Neural-network predictions for known or invented materials (not first-principles results):

[ML-r2SCAN meta-GGA] amorphous SiO2/HfO2 stack with an oxide layer whose cations are 75% lanthanum and 25% scandium (remark: a learned potential made the glass; this method failed a lab check; the HfO2 is largely crystalline): ΔVt = -0.540 V
[ML-RPBE] MgAuIn (space group F-43m), (111) face: DFT-RPBE OH adsorption energy = -0.78 eV